ML-r2SCAN meta-GGA predicts that Nb2O2(Se2O5)(SeO3)2 [Pc] has a r2SCAN-calculated ε_inf of 4.17.

ML-r2SCAN meta-GGA gives Ca3HgO4 [#137] an optical permittivity ε_opt of 4.55.

ML-r2SCANh gives FrNiW7Au14O44 [#7] an optical permittivity ε_opt of 5.11.

ML-r2SCAN+U and HSE06 gives AlSiO3 [#2] an optical permittivity ε_opt of 2.90.